* (010) Ti$_{4}$ZnC$_{2}$ surface (Cmcm, #63): ML-r2SCAN meta-GGA surface energy per unit area 2.32 J/m^2
* melt-quenched amorphous Na$_{2}$O–La$_{2}$O$_{3}$–Al$_{2}$O$_{3}$–MgO (35.1 mol% Na$_{2}$O, 25.2 mol% La$_{2}$O$_{3}$, 19.8 mol% Al$_{2}$O$_{3}$, 19.8 mol% MgO): ML-r²SCAN+rVV10 (remark: a learned potential made the glass) mass density ρ$_{m}$ 4.14 g/cm3
* C$_{15}$H$_{17}$Cl$_{2}$NO$_{2}$ (Pmm2, #25): ML-r²SCAN+rVV10 electron band mass 6.0 mₑ
* CuAgAuIn (F$\bar{4}$3m, #216): ML-r2SCAN meta-GGA Drude plasma frequency 8.80 eV
* LaAl$_{0.5}$In$_{0.5}$O$_{3}$/PbTiO$_{3}$ heterojunction grown on Na$_{0.5}$Ag$_{0.5}$SbO$_{3}$(001): an ML model of a dielectric-dependent hybrid+SOC (remark: this method failed a lab check) VBO (LaAl$_{0.5}$In$_{0.5}$O$_{3}$ − PbTiO$_{3}$) -1.29 eV
* β-Ga2O3/β-In0.5Ga1.5O3 on β-Ga2O3(001): an ML model of a dielectric-dependent hybrid+SOC (remark: this method failed a lab check) CBO (β-In$_{0.5}$Ga$_{1.5}$O$_{3}$ − β-Ga$_{2}$O$_{3}$) -0.34 eV
* ZnGaSe2 (Pm), carriers: electrons: ML-HSE06 with spin-orbit coupling where it matters, over all directions electron band mass 0.229 mₑ
* Cr2GeN (Cmcm), (011) surface: ML-r2SCAN meta-GGA surface energy per unit area 1.29 J/m^2
* (010) Ca$_{2}$SbMoAs$_{4}$Au surface (Cmcm, #63): an ML model of the study of adsorption in HSE06 (starting from r²SCAN's structures) E$_{ads}$(O) from HSE06 0.54 eV
* BeZnSn3GeTe6 (R3m): ML-HSE06+D3 ε$_{∞}$ 16.3
* C26H36CoN2O14 (P-1), neutral N vacancy, N-rich: ML-r²SCAN+rVV10 defect formation enthalpy ΔH$_{f}$ 2.09 eV
* (011) PbAs$_{2}$O$_{6}$ surface (P2$_{1}$/m, #11): ML-r2SCAN meta-GGA surface energy per unit area 0.43 J/m^2